Estimated by a model fitted to DFT

orthorhombic Ni₂Si (001)/tetragonal TaMoN (001) by ML-r2SCAN+rVV10 -> work per unit area to separate the interface into two free surfaces 2.32 J m-2
hexagonal Cr₂AlC (0001)/rhombohedral TlSbTe₂ (11-20) by ML-r2SCAN+rVV10 (remark: this method failed a lab check: work of separation) -> work per unit area to separate the interface into two free surfaces 2.29 J m-2
tetragonal Zr₃Te (110)/tetragonal AgIn₅Se₈ (001) by ML-r2SCAN+rVV10 (remark: this method failed a lab check: work of separation) -> work per unit area to separate the interface into two free surfaces 3.2 J m-2
Al (001) on a NbC (001) (rock salt type) substrate by ML-r2SCAN+rVV10 (remark: this method has passed no lab check, and failed one on pairs that react) -> reversible work per unit area to separate the interface into two free surfaces 1.7 J m-2
P63/mmc Ti2InN(0001) on I4/mcm Cr5B3(112) by ML-r2SCAN+rVV10 -> work per unit area to separate the interface into two free surfaces 5.35 J m-2
tetragonal NbAs (001)/orthorhombic LiC (011) by ML-r2SCAN+rVV10 (remark: this method failed a lab check: work of separation) -> work per unit area to separate the interface into two free surfaces 2.14 J m-2
hexagonal Mg (0001)/orthorhombic CuSbS₂ (001) by ML-r2SCAN+rVV10 (remark: this method failed a lab check: work of separation) -> work per unit area to separate the interface into two free surfaces 1.12 J m-2
NaCl-type InTe (111)/rhombohedral SrCN₂ (01-12) by ML-r2SCAN+rVV10 (remark: this method failed a lab check: work of separation) -> work per unit area to separate the interface into two free surfaces 0.34 J m-2
Im-3m Nb(110) on P3121 BiPO4(10-10) by ML-r2SCAN+rVV10 (remark: this method failed a lab check: work of separation) -> work per unit area to separate the interface into two free surfaces 2.15 J m-2
hexagonal Cr₂AlC (0001)/orthorhombic FeAl₆ (001) by ML-r2SCAN+rVV10 -> work per unit area to separate the interface into two free surfaces 4.58 J m-2
cubic TmAu (110)/cubic InP (110) by ML-r2SCAN+rVV10 (remark: this method failed a lab check: work of separation) -> work per unit area to separate the interface into two free surfaces 1.83 J m-2
tetragonal TiAl (001)/orthorhombic PdP₂O₆ (210) by ML-r2SCAN+rVV10 (remark: this method failed a lab check: work of separation) -> work per unit area to separate the interface into two free surfaces 4.01 J m-2
orthorhombic RuB₂ (110)/face-centered cubic Al (100) by ML-r2SCAN+rVV10 -> work per unit area to separate the interface into two free surfaces 2.81 J m-2
tetragonal Pt₂Si (100)/pyrite-type PdAs₂ (100) by ML-r2SCAN+rVV10 -> work per unit area to separate the interface into two free surfaces 2.08 J m-2
cubic YZn (110)/cubic Ta₃Al₂C (110) by ML-r2SCAN+rVV10 -> work per unit area to separate the interface into two free surfaces 3.34 J m-2
cubic GeTe (110)/monoclinic As₂S₃ (010) by ML-r2SCAN+rVV10 -> work per unit area to separate the interface into two free surfaces 0.34 J m-2
tetragonal Sn (110)/NaCl-type LiI (111) by ML-r2SCAN+rVV10 (remark: this method failed a lab check: work of separation) -> work per unit area to separate the interface into two free surfaces 0.3 J m-2
monoclinic Ni₅Ge₃ (100)/chalcopyrite AgAlTe₂ (101) by ML-r2SCAN+rVV10 (remark: this method failed a lab check: work of separation) -> work per unit area to separate the interface into two free surfaces 1.66 J m-2
CsCl-type TbMg (110)/tetragonal BaTiO₃ (100) by ML-r2SCAN+rVV10 (remark: this method failed a lab check: work of separation) -> work per unit area to separate the interface into two free surfaces 2.51 J m-2
rhombohedral HgIn (01-12)/fcc Cu (100) by ML-r2SCAN+rVV10 -> work per unit area to separate the interface into two free surfaces 1.98 J m-2
Pnma Ni2Si(100) on F-43m BN(110) by ML-r2SCAN+rVV10 (remark: this method failed a lab check: work of separation) -> work per unit area to separate the interface into two free surfaces 1.88 J m-2
rhombohedral Y₂C (0001)/rhombohedral KPrS₂ (10-14) by ML-r2SCAN+rVV10 (remark: this method failed a lab check: work of separation) -> work per unit area to separate the interface into two free surfaces 0.96 J m-2
orthorhombic Pd₂B (010)/rhombohedral La₄Ti₃O₁₂ (01-12) by ML-r2SCAN+rVV10 (remark: this method failed a lab check: work of separation) -> work per unit area to separate the interface into two free surfaces 1.32 J m-2
tetragonal Nb₅Si₃ (110)/tetragonal InGaAs₂ (112) [zincblende (110)] by ML-r2SCAN+rVV10 (remark: this method failed a lab check: work of separation) -> work per unit area to separate the interface into two free surfaces 2.55 J m-2
P42/mnm MoO2(001) on Cmcm CaTi2O4(001) by ML-r2SCAN+rVV10 -> work per unit area to separate the interface into two free surfaces 1.73 J m-2
tetragonal CuGaSe₂ (101)/monoclinic YTaO₄ (010) by ML-r2SCAN+rVV10 -> work per unit area to separate the interface into two free surfaces 0.42 J m-2
cubic FeNi₃ (100)/NaCl-type HgPo (100) by ML-r2SCAN+rVV10 -> work per unit area to separate the interface into two free surfaces 2.46 J m-2
cubic LaSn₃ (100)/cubic FeCo (110) by ML-r2SCAN+rVV10 -> work per unit area to separate the interface into two free surfaces 2.87 J m-2
Fm-3m Ir(100) on R-3m CuRhO2(01-12) by ML-r2SCAN+rVV10 (remark: this method failed a lab check: work of separation) -> work per unit area to separate the interface into two free surfaces 3.1 J m-2
β-Co (111)/cubic K₂PdCl₆ (111) by ML-r2SCAN+rVV10 (remark: this method failed a lab check: work of separation) -> work per unit area to separate the interface into two free surfaces 1.49 J m-2
hexagonal Y₅Ge₃ (10-10)/hexagonal V₂AlC (10-10) by ML-r2SCAN+rVV10 -> work per unit area to separate the interface into two free surfaces 2.03 J m-2
tetragonal NbP (001)/anti-ThCr2Si2-type La₂BiO₂ (101) by ML-r2SCAN+rVV10 -> work per unit area to separate the interface into two free surfaces 2.32 J m-2